Surrogate-model predictions

zinc-blende ZnTe, migration of the boron interstitial, charge state +3
functional: surrogate r²SCAN
migration barrier: 0.94 eV

α-quartz SiO2 (P3221), tellurium–vacancy defect pair (Te_O–V_Si)
functional: ML-HSE06
binding energy (positive if bound) for Te_O^{×} + V_Si^{×} → (Te_O-V_Si)^{×}: 8.18 eV

ordered Hf0.5Zr0.5O2 (Pc), nitrogen–oxygen defect pair (N_O–O_Zr), ordered alloy
functional: ML-estimated HSE06
binding energy (positive if bound) for neutral defects: 1.53 eV

InGaZnO4 (P2/m), rhenium–chromium defect pair (Re_Zn–Cr_i), ordered alloy
functional: ML-estimated HSE06
remark: shallow levels aren't counted
(+6/+5) thermodynamic transition level below the conduction band edge: 2.26 eV